Estimates for ideal, clean interfaces

| formula | functional | remark | work of separation [J/m²] |
|---|---|---|---|
| lutetium(10-11)/magnesium oxide (100) interface | surrogate r²SCAN+rVV10 | this method failed a lab check: work of separation | 0.93 |
| YGa2(10-11)/silver zinc tin sulfide (001) interface | surrogate r²SCAN+rVV10 | this method failed a lab check: work of separation | 1.19 |
| aluminum fluoride (11−20)/titanium(0001) interface | surrogate r²SCAN+rVV10 | this method failed a lab check: a work of adhesion's change between two substrates | 1.38 |
| Sr(111) on ZrC(110) (rock salt structure) | surrogate r²SCAN+rVV10 | this method has passed no lab check, and failed one on pairs that react | 2.39 |
| Pnma TiSi(110) on Pbca HfO2(010) | surrogate r²SCAN+rVV10 | this method failed a lab check: work of separation | 1.98 |
| rhodium(100)/indium phosphide (100) interface | surrogate r²SCAN+rVV10 | this method failed a lab check: work of separation | 3.71 |
| lithium antimonide (111)/neodymium oxide (0001) interface | surrogate r²SCAN+rVV10 | - | 0.83 |
| indium bismuthide (001)/AgCd2GaS4(100) interface | surrogate r²SCAN+rVV10 | this method failed a lab check: work of separation | 0.54 |
| Nb4AlC3(0001)/TaIr3(100) interface | surrogate r²SCAN+rVV10 | - | 6.23 |
| Cmcm Zr3AlN(001) on R-3m RbLaS2(10-11) | surrogate r²SCAN+rVV10 | this method failed a lab check: work of separation | 1.03 |
| lithium sulfide (110)/calcium hydride chloride (001) interface | surrogate r²SCAN+rVV10 | - | 0.42 |
| lanthanum scandate (001)/strontium(111) interface | surrogate r²SCAN+rVV10 | this method failed a lab check: a work of adhesion's change between two substrates | 0.8 |
| aluminum fluoride (01-12)/sodium bifluoride (01-12) interface | surrogate r²SCAN+rVV10 | - | 1.06 |
| Sn-terminated titanium tin carbide (0001)/lithium(110) interface | surrogate r²SCAN+rVV10 | this method has passed no lab check, and failed one on pairs that react | 2.28 |
| hexagonal cobalt(0001)/molybdenum monoboride (001) interface | surrogate r²SCAN+rVV10 | - | 5.38 |
| LaPb3(100)/vanadium aluminum carbide (0001) interface | surrogate r²SCAN+rVV10 | - | 2.91 |